These calculated values have been blurred a little, so none is exact

A pair made of a Si interstitial and a Sb substitutional (Si_i–Sb_Si) in diamond cubic silicon [#227] was studied in approximate HSE06 (remark: the host may rearrange around Sb_Si–Si_i(-1)), where its association energy (> 0 is attractive) for Sb_Si• + Si_i′ + e⁻ ⇌ (Sb_Si–Si_i)′ equals 0.69 eV.
A pair made of a missing O atom and Mg on the Zr site (v_O–Mg_Zr) in monoclinic zirconia [#14] was studied in approximate HSE06, where its association energy (> 0 is attractive) for neutral defects equals 6.26 eV.
Within approximate HSE06, a pair made of a missing O atom and Mg on the Hf site (v_O–Mg_Hf) in monoclinic hafnium oxide [#14] is found to have an association energy (> 0 is attractive) for Mg_Hf′′ + v_O× ⇌ (Mg_Hf–v_O)′′ of 0.34 eV.
Si on As's site next to Sn on Ga's site in zinc-blende GaAs [F-43m] was studied in approximate HSE06, where its association energy (> 0 is attractive) for n-type limit, EF = Ec equals 0.75 eV.
A pair made of C on the Ga site and As on the N site (C_Ga–As_N) in hexagonal gallium nitride was studied in approximate HSE06 (remark: As_N–C_Ga(+1) can rearrange into a lower defect; As_N–C_Ga can rearrange into a lower defect), where its association energy (> 0 is attractive) for n-type limit, EF = Ec equals 1.95 eV.
Within approximate HSE06, a pair made of Si on the In site and N on the O site (Si_In–N_O) in c-indium oxide (remark: the host may rearrange around N_O–Si_In(+2)) is found to have an association energy (> 0 is attractive) for N_O• + Si_In• ⇌ (N_O–Si_In)•• of 0.63 eV.
Within approximate HSE06, a pair made of Ta on the W site and P on the Se site (Ta_W–P_Se) in 2H-tungsten diselenide is found to have an association energy (> 0 is attractive) for P_Se× + Ta_W′ ⇌ (P_Se–Ta_W)′ of 0.27 eV.
Within approximate HSE06, a pair made of S on the O site and Mg on the Si site (S_O–Mg_Si) in low quartz (silica) (remark: Mg_Si–S_O(+3) has rearranged away from the named sites; Mg_Si–S_O(+3) may not be converged; the host may rearrange around Mg_Si–S_O(+3); the host may rearrange around Mg_Si(+1); a lower state of Mg_Si(+1) may be missing; S_O(+2) may not be converged; the host may rearrange around S_O(+2)) is found to have an association energy (> 0 is attractive) for Mg_Si• + S_O•• ⇌ (Mg_Si–S_O)••• of 7.17 eV.